Machine-learning estimates for real and hypothetical materials (not first-principles results).

orthorhombic Cd2GeP4 (Pnma), Se_P, growth conditions giving the lowest defect formation energy by ML-r2SCAN with HSE06 band edges (remark: further charges may be stable) => formation energy with Fermi level in mid gap 0.73 eV
rhombohedral MgCdTeSe (R3m), Ca_Te, growth conditions giving the lowest defect formation energy by ML-r2SCAN+rVV10 with HSE06 band edges (remark: further charges may be stable) => formation energy with Fermi level in mid gap 2.65 eV
orthorhombic CaYCuTeSe2 (Cmcm), v_Cu, growth conditions giving the lowest defect formation energy by ML-r2SCAN+rVV10 with HSE06 band edges (remark: further charges may be stable) => formation energy with Fermi level in mid gap 0.14 eV
monoclinic Tm3Ga9As8N4 (P21), Hg_Ga, growth conditions giving the lowest defect formation energy by ML-r2SCAN with HSE06 band edges (remark: further charges may be stable) => formation energy with Fermi level in mid gap 0.94 eV
cubic CdHg3S4 (P-43m), Al_Cd, growth conditions giving the lowest defect formation energy by ML-r2SCAN+rVV10 with HSE06 band edges (remark: further charges may be stable) => formation energy with Fermi level in mid gap -0.61 eV
monoclinic KSb2O4(PO4) (C2/c), Sr_K, growth conditions giving the lowest defect formation energy by ML-r2SCAN with HSE06 band edges (remark: further charges may be stable) => formation energy with Fermi level in mid gap -0.44 eV
orthorhombic Ba4Pb2Ga3Ta3Se18 (Imm2), K_Ba by an ML model of the study of a defect (r2SCAN, against HSE06's band edges, with one trapped carrier's self-interaction removed) (remark: further charges may be stable) => defect's formation energy in mid-gap, under the growth that favours it 0.02 eV
tetragonal CdBe4Te5 (I-4), v_Te, growth conditions giving the lowest defect formation energy by ML-r2SCAN+rVV10 with HSE06 band edges (remark: further charges may be stable) => formation energy with Fermi level in mid gap 2.30 eV